According to ML-r²SCAN, a (01-12) slab of rhombohedral Li4RaAs2 (R-3m, rhombohedral) has an ionization energy of 3.01 eV.
According to ML-r2SCAN+rVV10, a (001) slab of monoclinic SrBi2O4 (C2/m, monoclinic) has an ionization energy of 5.25 eV.